{"compound": "Co3Bi4(PO4)6", "space_group": "P-1", "system": "(01-1) surface, from the bulk band edges", "method": "ML-r²SCAN+U", "ionization potential [eV]": 6.9}
{"compound": "Ba3In4", "space_group": "Cmmm", "system": "(010) surface", "method": "ML-r²SCAN+rVV10", "surface energy [J/m²]": 0.4}
{"compound": "amorphous Sb₁₅Nb₁₉S₃₉Se₂₇", "method": "ML-r²SCAN+rVV10", "remark": "a learned potential made the glass", "Young's modulus [GPa]": 27}
{"compound": "RbLiZnPo₂", "space_group": "No. 119", "method": "ML-HSE06", "estimated band gap [eV]": 1.4}
{"compound": "C₅H₆O₄", "space_group": "No. 2", "method": "ML-r²SCAN+rVV10", "mean electron effective mass [electron masses]": 6}
{"compound": "amorphous As₃₁Ge₉Se₆₀", "method": "ML-r²SCAN with HSE06's shift", "remark": "a learned potential made the glass; this method failed a lab check", "estimated Tauc gap [eV]": 1.6}
{"compound": "Ca₈WO₄(SO₄)₇", "space_group": "No. 35", "method": "ML-r²SCAN, quasi-harmonic to first order", "mean linear thermal expansion at 300 K by r2SCAN [10⁻⁶/K]": 16}
{"compound": "HgPt2Te3", "space_group": "P-3m1", "method": "ML-r²SCAN+rVV10", "estimated band gap [eV]": 0.0}